Estimates for ideal, clean interfaces

Q: What does ML-predicted r2SCAN+rVV10 give for Fm-3m LiH(100) on I-42d AgGaTe2(103)?
A: The interfacial work of separation is 0.38 J m-2.

Task: estimate the ML-predicted r2SCAN+rVV10 result for Ti<sub>3</sub>Al (0001) [P6<sub>3</sub>/mmc]/K<sub>2</sub>O (111) [Fm-3m] (remark: this method failed a lab check: work of separation).
Answer: interfacial work of separation 0.61 J m-2